Estimated by a model fitted to DFT

With ML-estimated r2SCAN+rVV10, we obtain for Li(110) on top of B-ended TaB2(0001) (aluminium diboride structure) (remark: this method has passed no lab check, and failed one on pairs that react) a work of separation of 3.51 J/m². Calculations on MgAg(100) on top of AgScO2(01-12) with ML-estimated r2SCAN+rVV10 (remark: this method failed a lab check: work of separation) yield a work of separation of 1.73 J/m². Calculations on SrHg(110) on top of PbTe(100) with ML-estimated r2SCAN+rVV10 (remark: this method failed a lab check: work of separation) yield a work of separation of 0.99 J/m². With ML-estimated r2SCAN+rVV10, we obtain for ScSb(100) on top of Pr2O2Se(01-11) (remark: this method failed a lab check: work of separation) a work of separation of 0.97 J/m².